# Neural-network predictions for real and hypothetical materials

## Ag2As3Ge5 (space group Cmmm, orthorhombic), neutral Ag vacancy, Ag-rich
ML-r2SCAN results
ΔEf: 0.38 eV

## Mg2PdNiIr2 (space group Ama2), neutral Mg vacancy, Mg-rich
ML-r2SCAN results
ΔEf: 2.63 eV

## InOCl2 (space group C2), neutral O vacancy, O-rich
ML-r²SCAN+rVV10 results
ΔEf: 1.54 eV

## Ba2RuTeO6 (space group Immm), neutral Ba vacancy, Ba-rich
ML-r²SCAN+U results
ΔEf: 5.70 eV

## Ca3Pt4As4 (space group Immm, orthorhombic), neutral Pt vacancy, Pt-rich
ML-r2SCAN results
ΔEf: 0.55 eV

## NaTiGe2Bi2S6O3 (space group C2, monoclinic), neutral S vacancy, S-rich
ML-r2SCAN results
ΔEf: 1.66 eV

## Ba4Bi3SbO12 (space group C2/m, monoclinic), neutral O vacancy, O-rich
ML-r2SCAN results
ΔEf: 2.17 eV

## PaHfN2 (space group P4/mmm, tetragonal), neutral N vacancy, N-rich
ML-r2SCAN results
ΔEf: 4.00 eV